These calculated values have been blurred a little, so none is exact.

Evaluating the CBO (film relative to the substrate) for PbBi2S4(001) on top of tetragonal PbTiO3(100) with approximate r²SCAN+rVV10 with HSE06 band edges gives about -1.4 eV.
[approximate r²SCAN+rVV10 with HSE06 band edges] The CBO (top layer relative to the bottom layer) for BiTeBr on WSeS is -1.4 eV.
For Mg replacing Al or In at the interface of In0.5Al0.5As grown on InP(001) (1.43×10¹⁴ per cm²), we find the approximate r²SCAN segregation energy from bulk InP to be 0.01 eV.
For the segregation energy from bulk GaAs of Se replacing As or P at the interface of In0.5Ga0.5P grown on GaAs(001) (0.78×10¹⁴ per cm²), approximate r²SCAN yields -0.10 eV.
The approximate HSE06 metastable E(2-/3-) - E_VBM for Mg on Ti's site next to Na on Sr's site in tetragonal SrTiO3 (I4/mcm) (remark: sensitive to the host's soft mode; the perfect host can distort, which the reference lacks) is -0.14 eV.
We report the approximate PBE0 acceptor ionization energy (0/1-) for the Ca_Ga–Zn_Ga center in beta-gallia as 1.6 eV.
Using approximate r²SCAN, we find that the band offset shift (Ge − Si) for Sn in place of Ge or Si at the interface of Ge on Si(001) (0.84×10¹⁴ per cm²) is about -0.02 eV.
For reference, the approximate HSE06 Eb (positive means attraction) for neutral pair from neutral constituents for the B_Si–Sb_Si center in zinc-blende Si0.5Ge0.5 (F-43m, an ordered alloy) (remark: B_Si(-1) can rearrange into a lower defect) is 1.6 eV.
Applied to Na3P(10-10) on top of BP(110), approximate r²SCAN+rVV10 with HSE06 band edges gives the VBO (film relative to the substrate) as 0.4 eV.
The approximate r²SCAN functional places the upper bound on the 3D migration barrier for Na_i migration in wurtzite zinc(II) oxide (+1 charge state) at 1.23 eV.
According to approximate r²SCAN, the upper bound on the 3D migration barrier for Ar_i migration in zircon-type ZrSiO4 (neutral) (remark: In r2SCAN a form with the displaced host atom further from the guest, or the host further rearranged, lies up to 0.2 eV below the lowest compact form) equals 1.98 eV.
Within the approximate HSE06 approximation, the ΔEm ([1 0 0] direction) for Au migration by the interstitial mechanism in HfZrO4 (Pc, ordered ferroelectric, charge +3) (remark: r2SCAN's barrier changed by +0.33 eV from the smaller supercell to the larger, so it may not be converged in the cell's size) takes the value about 2.61 eV.
Going by approximate r²SCAN, the ΔE for impurity transfer (bulk Ge → bulk Si0.5Ge0.5) for Bi in place of Ge or Si at the interface of Si0.5Ge0.5 on Ge(001) (1.55×10¹⁴ per cm²) (remark: the alloy is an ordered stand-in) should be -0.1 eV.
The entry for Na in Au at 400 K records the approximate r²SCAN segregation free energy at grain boundaries (ΔF_seg) as -0.09 eV.
Modelling P-4m2 InGaSb2(100) [zincblende (110)] on Fm-3m HgF2(110) with approximate r²SCAN+rVV10 with HSE06 band edges, one finds that the CBO (film relative to the substrate) is about 0.14 eV.
Density functional theory with approximate r²SCAN (VASP, unrelaxed, cells: 4, k points: 2) puts the segregation energy E_seg from the bulk for the boron dopant replacing silicon at site 4 of atomic plane 3 (coordinated by 4 Si) at the interface between silicon and amorphous Ti0.50Si0.50, sample 14 at -0.52 eV.
We report the approximate r²SCAN ΔE_seg per defect for the (11-23) ruthenium grain boundary containing an interstitial boron impurity in cavity 1 as -2.6 eV.
The approximate r²SCAN (VASP, relaxed, spin orbit: False) number for the electron Schottky barrier shift ΔφBn of substitutional In on Si site 1 (2 Ge and 2 Si neighbors) in layer 1 of the a-Ti0.50(Si,Ge)0.50/Si0.5Ge0.5 interface (sample 7) is about 0.40 eV.
